# ML estimates for real and hypothetical materials (not calculations)

ML-r2SCAN run on Cr (Im-3m), dilute Fe solute finished: enthalpy of solution from the pure element = 0.6 eV
ML-r2SCAN run on Sc3Zr2Ni2 (No. 12) finished: ω_p = 2.4 eV
ML-r2SCAN run on TaW2 (Fmmm), (010) surface finished: E_vac − E_F = 4.8 eV
ML-r2SCAN run on CoSbS (No. 198) finished: conduction-band effective mass = 3 m_0
ML-r2SCAN run on Gd2Ti2O7 (No. 12), (110) slab, from the bulk band edges finished: ionization potential = 7.0 eV
ML-r2SCAN run on Cr4Cd4PdPt2C3 (No. 160) finished: ω_p = 3.0 eV
ML-r2SCAN run on HfAl (No. 221), (100) slab finished: E_vac − E_F = 4.2 eV
ML-r²SCAN+rVV10 run on amorphous In96Hf4 oxide (remark: a learned potential made the glass) finished: elastic modulus = 111 GPa
ML-r²SCAN+rVV10 run on Bi2TeO6(110) covered by MoP2(021) (remark: this method failed a lab check) finished: work per unit area to separate the interface into two free surfaces = 1.9 J m-2
ML-r2SCAN run on Zn2CdGa2Ag8Hg6 (No. 1) finished: rigidity modulus = 14 GPa
ML-r²SCAN+rVV10 run on PtRu11O48 (No. 5) finished: predicted VBM–CBM gap = 1.2 eV
ML-r2SCAN run on BaAu2SiTe4 (No. 121), (001) slab finished: E_surf = 0.2 J m-2